# A fitted model's guesses

Calculations on a H_i center in Al2Fe3Si3 in No. 2 (in the growth limit that most favours this defect) with ML-r²SCAN with HSE06 band edges (remark: further charges may be stable) yield a formation energy E_f of the defect with charge +1 for a Fermi level at the top of the valence band of 0.88 eV. With ML-r²SCAN with HSE06 band edges, we obtain for a Li_Zn center in BeSe5Zn4 in No. 119 (in the growth limit that most favours this defect) (remark: further charges may be stable) a formation energy E_f of the defect with charge +1 for a Fermi level at the top of the valence band of 1.45 eV. Calculations on an O_As center in As2BaGe2 in No. 105 (in the growth limit that most favours this defect) with ML-r²SCAN+rVV10 with HSE06 band edges (remark: further charges may be stable) yield a formation energy E_f of the defect with charge +1 for a Fermi level at the top of the valence band of 1.81 eV. Calculations on a Zr_La center in Ag5Ba2LaS6 in No. 12 (in the growth limit that most favours this defect) with ML-r²SCAN with HSE06 band edges (remark: further charges may be stable) yield a formation energy E_f of the defect with charge +1 for a Fermi level at the top of the valence band of -0.23 eV. Calculations on a Cu_i center in GeO8Zr3 in No. 121 (in the growth limit that most favours this defect) with ML-r²SCAN with HSE06 band edges (remark: further charges may be stable) yield a formation energy E_f of the defect with charge +1 for a Fermi level at the top of the valence band of 0.36 eV. With ML-r²SCAN with HSE06 band edges, we obtain for an Y_Ca center in Ca2Si in No. 62 (in the growth limit that most favours this defect) (remark: further charges may be stable) a formation energy E_f of the defect with charge +1 for a Fermi level at the top of the valence band of -0.37 eV. Calculations on Nb on Hf's site in Hf3ZrO8 in P-1 (in the growth that favours it most) with ML-r²SCAN with HSE06 band edges (remark: further charges may be stable) yield a formation energy E_f of the defect with charge +1 for a Fermi level at the top of the valence band of -2.64 eV. With ML-r²SCAN with HSE06 band edges, we obtain for an Al_C center in antifluorite CMg2 (in the growth limit that most favours this defect) (remark: further charges may be stable) a formation energy E_f of the defect with charge +1 for a Fermi level at the top of the valence band of 3.49 eV. With ML-r²SCAN with HSE06 band edges, we obtain for a Pb_Bi center in Bi2F2O9Rb2Se3 in No. 8 (in the growth limit that most favours this defect) (remark: further charges may be stable) a formation energy E_f of the defect with charge +1 for a Fermi level at the top of the valence band of -0.06 eV. Calculations on a Te_i center in Be3HgTe4 in No. 215 (in the growth limit that most favours this defect) with ML-r²SCAN+rVV10 with HSE06 band edges (remark: further charges may be stable) yield a formation energy E_f of the defect with charge +1 for a Fermi level at the top of the valence band of 2.67 eV. Calculations on a Si_Al center in Al3As5Ba3 in No. 167 (in the growth limit that most favours this defect) with ML-r²SCAN+rVV10 with HSE06 band edges (remark: further charges may be stable) yield a formation energy E_f of the defect with charge +1 for a Fermi level at the top of the valence band of -0.31 eV. Calculations on a S_Ca center in Ca4OS3 in No. 31 (in the growth limit that most favours this defect) with ML-r²SCAN with HSE06 band edges (remark: further charges may be stable) yield a formation energy E_f of the defect with charge +1 for a Fermi level at the top of the valence band of 1.73 eV.